# Neural-network predictions (not calculations)

| compound | functional | remark | electron barrier [eV] |
|---|---|---|---|
| amorphous Si0.6Be0.4O1.6 on monolayer WS2 | ML-r2SCAN with hybrid band edges | a learned potential made the glass; this method failed a lab check | 2.78 |
| a-YTaO<sub>4</sub> on top of gallium nitride | ML-r2SCAN with hybrid band edges | a learned potential made the glass; this method failed a lab check | 1.56 |
| a-Nb<sub>0.9</sub>Ti<sub>0.1</sub>O<sub>2.45</sub> on top of ML tungsten disulfide | ML-r2SCAN with hybrid band edges | a learned potential made the glass; this method failed a lab check | -0.08 |
| amorphous Nb0.7Y0.3O2.2 on InAs | ML-r2SCAN with hybrid band edges | a learned potential made the glass; this method failed a lab check | 2.34 |
| a-Pr<sub>0.6</sub>Nb<sub>0.4</sub>O<sub>1.9</sub> on top of gallium nitride | ML-r2SCAN with hybrid band edges | a learned potential made the glass; this method failed a lab check; 4f levels left out | 1.40 |
| a-Lu<sub>0.9</sub>Al<sub>0.1</sub>O<sub>1.5</sub> on top of InAlAs<sub>2</sub> | ML-r2SCAN with hybrid band edges | a learned potential made the glass; this method failed a lab check | 1.70 |
| a-Sn<sub>0.9</sub>Zr<sub>0.1</sub>O<sub>2</sub> on top of 4H-SiC | ML-r2SCAN with hybrid band edges | a learned potential made the glass; this method failed a lab check | -1.83 |
| a-Al<sub>0.7</sub>Y<sub>0.3</sub>O<sub>1.5</sub> on top of InGaP<sub>2</sub> | ML-r2SCAN with hybrid band edges | a learned potential made the glass; this method failed a lab check | 2.12 |